Values estimated by a neural network for possibly hypothetical materials (not calculations)

formula, symmetry, method, plasma energy [eV]
Nb1 Pd8 Pt2 Tl1, "P1, no. 1", ML-r2SCAN meta-GGA, 2.89